Surrogate-model predictions

Calculations on BaCl$_{2}$(001) (Pnma) deposited on KH(100) (Fm-3m) with ML-r2SCAN+rVV10 yield a work of separation of 0.4 J m⁻². Calculations on Pd(111) (Fm-3m) deposited on Cu$_{3}$Au(110) (Pm-3m) with ML-r2SCAN+rVV10 yield a work of separation of 3.3 J m⁻². Calculations on MoSi$_{2}$(110) (I4/mmm) deposited on PdHg(101) (P4/mmm) with ML-r2SCAN+rVV10 yield a work of separation of 2.4 J m⁻². Calculations on P63/mmc Ti2GaN(10-10) on F-43m LuNiSb(110) with ML-r2SCAN+rVV10 (remark: this method failed a lab check: work of separation) yield a work of separation of 1.6 J m⁻². With ML-r2SCAN+rVV10, we obtain for AlTi$_{4}$N$_{3}$(0001) (P6$_{3}$/mmc) deposited on Ba$_{3}$As$_{2}$O$_{8}$(0001) (R-3m) (remark: this method failed a lab check: work of separation) a work of separation of 0.7 J m⁻². Calculations on Pm-3m Fe4N(100) on P63/mcm Zr5Si3(10-10) with ML-r2SCAN+rVV10 yield a work of separation of 4.3 J m⁻². Calculations on Bi$_{2}$Te$_{2}$Se(0001) (R-3m) deposited on HfO$_{2}$(111) (Fm-3m) with ML-r2SCAN+rVV10 yield a work of separation of 0.3 J m⁻². With ML-r2SCAN+rVV10, we obtain for MoSe$_{2}$(0001) (P6$_{3}$/mmc) deposited on CaPdF$_{6}$(01-12) (R-3) a work of separation of 0.3 J m⁻². Calculations on Mo$_{3}$Ge(100) (Pm-3n) deposited on RuGe(100) (P2$_{1}$3) with ML-r2SCAN+rVV10 (remark: this method failed a lab check: work of separation) yield a work of separation of 4.6 J m⁻². Calculations on NiAs(10-10) (P6$_{3}$/mmc) deposited on KI(100) (Fm-3m) with ML-r2SCAN+rVV10 (remark: this method failed a lab check: work of separation) yield a work of separation of 0.3 J m⁻². Calculations on NbPd$_{3}$(001) (I4/mmm) deposited on InGaAs$_{2}$(001) (P-4m2) [zincblende (100)] with ML-r2SCAN+rVV10 (remark: this method failed a lab check: work of separation) yield a work of separation of 2.6 J m⁻². Calculations on Os(0001) on TiO2(101) (rutile structure) with ML-r2SCAN+rVV10 (remark: this method failed a lab check: a work of adhesion's change between two substrates) yield a work of separation of 1.6 J m⁻². With ML-r2SCAN+rVV10, we obtain for Pbcn W2C(010) on P-6m2 WC(11-20) a work of separation of 5.8 J m⁻². Calculations on W$_{2}$B(211) (I4/mcm) deposited on CaS(100) (Fm-3m) with ML-r2SCAN+rVV10 (remark: this method failed a lab check: work of separation) yield a work of separation of 1.4 J m⁻². With ML-r2SCAN+rVV10, we obtain for K$_{3}$Bi(0001) (P6$_{3}$/mmc) deposited on MnPS$_{3}$(001) (C2/m) a work of separation of 0.5 J m⁻². Calculations on Sr(10-11) (P6$_{3}$/mmc) deposited on CaF$_{2}$(111) (Fm-3m) with ML-r2SCAN+rVV10 (remark: this method failed a lab check: work of separation) yield a work of separation of 0.4 J m⁻². Calculations on Cr$_{5}$B$_{3}$(112) (I4/mcm) deposited on ZrPtGe(100) (Pnma) with ML-r2SCAN+rVV10 yield a work of separation of 4.6 J m⁻². Calculations on NbSe$_{3}$(001) (P2$_{1}$/m) deposited on PdTe(10-11) (P6$_{3}$/mmc) with ML-r2SCAN+rVV10 yield a work of separation of 0.6 J m⁻². Calculations on P4/mmm FePt(101) on Pm-3m HoTl(110) with ML-r2SCAN+rVV10 yield a work of separation of 3.1 J m⁻². With ML-r2SCAN+rVV10, we obtain for ZrTe(10-11) (P-6m2) deposited on ScAl$_{3}$(111) (Pm-3m) a work of separation of 2.2 J m⁻². With ML-r2SCAN+rVV10, we obtain for PtS(110) (P4$_{2}$/mmc) deposited on V$_{2}$O$_{5}$(001) (P2$_{1}$/m) a work of separation of 0.5 J m⁻². Calculations on Cmcm CaSO4(100) on P63mc CdBr2(0001) [4H polytype] with ML-r2SCAN+rVV10 yield a work of separation of 0.2 J m⁻². With ML-r2SCAN+rVV10, we obtain for YGa$_{2}$(0001) (P6/mmm) deposited on Al(100) (Fm-3m) a work of separation of 2.4 J m⁻². With ML-r2SCAN+rVV10, we obtain for Tc(10-11) (P6$_{3}$/mmc) deposited on As$_{2}$Te$_{3}$(100) (C2/m) (remark: this method failed a lab check: work of separation) a work of separation of 2.8 J m⁻².